Calculated results with some random noise added

Formula & Symmetry & System & Method & Remark & Result \\
\hline
ordered Hf0.5Zr0.5O2 & #7 & Ta–vacancy complex (TaHf–VO), ordered alloy structure & approximate HSE & - & pairing energy (Ta_{Hf}^1+ + Vac_{O}^2+ -> (Ta_{Hf}–Vac_{O})^3+, positive if bound) 0.09 eV \\
4H-SiC & #186 & B–Be complex (BC–BeSi) & approximate HSE & B_C–Be_Si can rearrange into a lower defect & pairing energy (B_{C}^1- + Be_{Si}^2- -> (B_{C}–Be_{Si})^3-, positive if bound) -1.77 eV \\
α-quartz SiO2 & #154 & Sn–Li complex (Sn_{Si}–Li_{i}) & approximate HSE & - & pairing energy (Sn_{Si}^1- + Li_{i}^1+ -> (Sn_{Si}–Li_{i})^0, positive if bound) 1.6 eV \\
α-Al2O3 & - & Ca–Ga complex (CaAl–GaAl) & approximate HSE & - & pairing energy (Ca_{Al}^1- + Ga_{Al}^0 -> (Ca_{Al}–Ga_{Al})^1-, positive if bound) 0.06 eV \\
baddeleyite-type HfO2 & - & In–Si complex (InHf–SiHf) & approximate HSE & the host may rearrange around In_Hf–Si_Hf(+2); the host may rearrange around In_Hf(+1) & pairing energy (In_{Hf}^1+ + Si_{Hf}^1+ -> (In_{Hf}–Si_{Hf})^2+, positive if bound) 0.37 eV \\
wurtzite AlN & P63mc & Ge on Al's site next to interstitial N & approximate HSE & - & pairing energy (Ge_{Al}^1+ + N_{i}^1+ -> (Ge_{Al}–N_{i})^2+, positive if bound) -1.2 eV \\
InGaZnO4 & #10 & Al–O complex (Al_{Zn}–O_{i}), ordered alloy structure & approximate HSE & - & pairing energy (EF at the VBM, positive if bound) -1.01 eV \\
rhombohedral perovskite LaAlO3 & - & F–vacancy complex (FO–VO) & approximate HSE & - & pairing energy (F_{O}^1+ + Vac_{O}^1+ -> (F_{O}–Vac_{O})^2+, positive if bound) 0.04 eV \\
zinc-blende GaAs & #216 & Sn–Te complex (SnGa–TeAs) & approximate HSE & - & pairing energy (Sn_{Ga}^1+ + Te_{As}^1+ + 2 e⁻ -> (Sn_{Ga}–Te_{As})^0, positive if bound) 0.06 eV \\
c-Si & - & Ge–Sb complex (GeSi–SbSi) & approximate HSE & - & pairing energy (Ge_{Si}^0 + Sb_{Si}^1+ -> (Ge_{Si}–Sb_{Si})^1+, positive if bound) -0.06 eV \\
wurtzite GaN & #186 & F–In complex (FN–InGa) & approximate HSE & - & pairing energy (F_{N}^0 + In_{Ga}^0 -> (F_{N}–In_{Ga})^0, positive if bound) 1.3 eV \\
β-Ga2O3 & C2/m & Li on Ga's site next to Li on Ga's site & approximate HSE & the host may rearrange around Li_Ga–Li_Ga(+1) & pairing energy (Li_{Ga}^0 + Li_{Ga}^1+ -> (Li_{Ga}–Li_{Ga})^1+, positive if bound) 2.15 eV \\
zinc-blende CdTe & #216 & Ga–vacancy complex (GaCd–VTe) & approximate HSE & - & pairing energy (EF at the VBM, positive if bound) -1.28 eV \\
rutile GeO2 & - & F–Ga complex (FO–GaGe) & approximate HSE & - & pairing energy (neutral pair from neutral constituents, positive if bound) 4.79 eV \\
hexagonal La2O3 & #164 & F–Si complex (FO–SiLa) & approximate HSE & - & pairing energy (F_{O}^1+ + Si_{La}^1+ -> (F_{O}–Si_{La})^2+, positive if bound) -0.21 eV \\
zinc-blende Si0.5Ge0.5 & - & Sb–vacancy complex (SbSi–VGe), ordered alloy structure & approximate HSE & Sb_Si–v_Ge(0) can rearrange into a lower defect; Sb_Si–v_Ge can rearrange into a lower defect; v_Ge(0) can rearrange into a lower defect & pairing energy (neutral pair from neutral constituents, positive if bound) 1.78 eV \\
MgO & #225 & B–B complex (BMg–BMg) & approximate HSE & - & pairing energy (B_{Mg}^0 + B_{Mg}^0 -> (B_{Mg}–B_{Mg})^0, positive if bound) 4.74 eV \\
cubic Y2O3 & #206 & Ge–H complex (Ge_{Y}–H_{i}) & approximate HSE & - & pairing energy (Ge_{Y}^1+ + H_{i}^1+ -> (Ge_{Y}–H_{i})^2+, positive if bound) 0.19 eV \\
cubic Sc2O3 & Ia-3 & Zr on Sc's site next to a vacancy of Sc & approximate HSE & the host may rearrange around Zr_Sc–v_Sc(+2); the host may rearrange around v_Sc(+2); a lower state of v_Sc(+2) may be missing & pairing energy (Fermi level at the host's own trapped hole's level, positive if bound) -0.26 eV \\
zinc-blende AlAs & - & Si–vacancy complex (SiAl–VAs) & approximate HSE & Si_Al–v_As can rearrange into a lower defect & pairing energy (Si_{Al}^1+ + Vac_{As}^1- -> (Si_{Al}–Vac_{As})^0, positive if bound) 0.8 eV \\
zinc-blende InP & - & Zn–Zn complex (ZnIn–ZnIn) & approximate HSE & - & pairing energy (Zn_{In}^1- + Zn_{In}^1- -> (Zn_{In}–Zn_{In})^2-, positive if bound) 0.21 eV \\
rutile SnO2 & P42/mnm & F on O's site next to In on Sn's site & approximate HSE & - & pairing energy (F_{O}^1+ + In_{Sn}^0 -> (F_{O}–In_{Sn})^1+, positive if bound) 0.68 eV \\